Rough figures, taken from calculations and perturbed at random.

With approximate r²SCAN, the interface segregation energy with respect to a bulk-like site in GaAs for interfacial As-site Se in the In0.25Ga0.75As/GaAs(001) heterostructure (sheet concentration of 0.78×10¹⁴ atoms/cm²) is -0.16 eV.
According to approximate HSE06 + spin-orbit coupling, the barrier height for electrons going from the first layer to the second layer for the interface of ZnTe with CdMgSe (37.5% Cd), pseudomorphic on ZnTe(001) equals -0.82 eV.
The predicted metastable double acceptor level (-/2-) above E_v for a Si–vacancy defect pair (Si_In–V_In) in bixbyite In2O3 (Ia-3), using approximate r²SCAN, is about 1.3 eV.
Note that the approximate HSE06 + spin-orbit coupling barrier height for electrons going from the first layer to the second layer for the interface of AlAs with Al0.375Ga0.625As0.1875P0.8125, pseudomorphic on GaAs(001) is -0.2 eV.
Density functional theory with approximate HSE06 puts the pair binding energy (positive = bound) for neutral pair from neutral constituents for an In–S defect pair (In_Ge–S_Ge) in Ge at 1.71 eV.
Approximate HSE06 puts the double acceptor level (-/2-) below E_c for S on P's site next to a vacancy of Ga in zinc-blende GaP (F-43m) at about 1.7 eV.
The approximate HSE06 value of the energy change on moving the impurity from the interior of In0.5Ga0.5P to the interior of In0.5Al0.5P for interfacial P-site O in the In0.5Al0.5P/In0.5Ga0.5P(001) heterostructure (sheet concentration of 1.55×10¹⁴ atoms/cm²) is -0.73 eV.
For the barrier height for electrons going from the first layer to the second layer of the interface of LaScO3 with SrZr0.5Ti0.5O3, pseudomorphic on LaScO3(001) (remark: this method failed a lab check: barrier for electrons), approximate dielectric-dependent hybrid + spin-orbit coupling yields about -1.6 eV.
The predicted dopant segregation energy (interface minus Ge bulk) for interstitial Cl at the Ge/Si(110) interface (sheet concentration of 1.59×10¹⁴ atoms/cm²) (remark: another sort of site lies lower), using approximate HSE06, is about 0.0 eV.
The table lists the approximate HSE06 triple donor level (3+/2+) above E_v for C on O's site next to a vacancy of O in HfO2 (Pca21) as about 2.64 eV.
Checked the approximate HSE06 transition level (2+/0) below E_c for substitutional N on the O site in cubic Sc2O3 (Ia-3) and got about 3.9 eV.
For reference, the approximate HSE06 dopant segregation energy (interface minus Ge bulk) for Si0.5Ge0.5 on Ge(001) with a substitutional Se impurity (Ge or Si site) at the interface (sheet concentration of 1.55×10¹⁴ atoms/cm²) (remark: the alloy is an ordered stand-in) is -0.19 eV.
